Crystal, Theory, Remark, Refractive index at 633 nm
amorphous 81SiO2-19Li2O (mol%), ML-r2SCAN with HSE06's shift, a learned potential made the glass; this method failed a lab check, 1.511
amorphous Sc84Bi16 oxide, ML-r2SCAN with HSE06's shift, a learned potential made the glass; this method failed a lab check, 2.207